# Surrogate-model predictions for real and hypothetical materials (not calculations)

ML-HSE06 with spin-orbit coupling where it matters, averaged at 300 K, over all directions run on CaPt2Se3 in P41212 finished: HSE06 mean hole effective mass mh* = 1.13 m_0
ML-r2SCAN+rVV10 run on LaHBrCl in C2/m finished: hole effective mass = 3.03 m_0
ML-r2SCAN+rVV10 run on Tl3Sc2AlSe6 in C2/m finished: hole effective mass = 0.283 m_0
ML-r2SCAN+rVV10 run on Rb3Pr3P4S16 in P-1 finished: hole effective mass = 3.8 m_0
ML-r2SCAN+rVV10 run on CsNaAgSeCl in Cmc21 finished: hole effective mass = 0.93 m_0
ML-r2SCAN+rVV10 run on C20H28Ni3N4O16 in P-1 finished: hole effective mass = 11.6 m_0
ML-DFT-r2SCAN run on SrHf(ScO3)2 in R-3c finished: hole effective mass = 2.08 m_0
ML-r2SCAN+U run on Li2MnNiPb3F14 in C2/m finished: hole effective mass = 8.2 m_0
ML-r2SCAN+rVV10 run on Cs2Ag3Cl5 in C2/m finished: hole effective mass = 2.21 m_0
ML-r2SCAN+rVV10 run on BaCaZnBi2 in Cmc21 finished: hole effective mass = 0.232 m_0
ML-r2SCAN+rVV10, averaged at 300 K run on CuSnH14C9SO7 in C2/c finished: direction-averaged hole mass = 9.4 m_0
ML-DFT-r2SCAN run on Dy4O2S3F2 in P-3m1 finished: hole effective mass = 1.03 m_0
ML-DFT-r2SCAN run on Nd2WO6 in C2/c finished: hole effective mass = 2.63 m_0
ML-DFT-r2SCAN run on ZrNbWN5 in P21/c finished: hole effective mass = 1.32 m_0
ML-r2SCAN+rVV10 run on C10H24Cl2GeP2 in C2/c finished: hole effective mass = 10.3 m_0
ML-r2SCAN+rVV10 run on CH5FO4PSc in P-1 finished: hole effective mass = 10.6 m_0